Task: estimate the ML-r2SCAN meta-GGA result for Li2TlSb in Fm-3m.
Answer: static dielectric constant 74

Task: estimate the ML-r²SCAN+rVV10 with HSE06 band edges result for the monolayer h-BN/Ga(010) interface (remark: this method failed a lab check).
Answer: electron barrier 3.26 eV

Q: What does an ML model of a dielectric-dependent hybrid + SOC give for PbZr0.25Ti0.75O3/SrSn0.75Ti0.25O3 on PbZr0.25Ti0.75O3(001) (remark: this method failed a lab check)?
A: The electron barrier from the first layer into the second is 1.35 eV.

Q: What does ML-r2SCAN meta-GGA give for the (310) facet of MgMo2O6 in P4_2/mnm (from the bulk band edges)?
A: The ionization potential is 6.51 eV.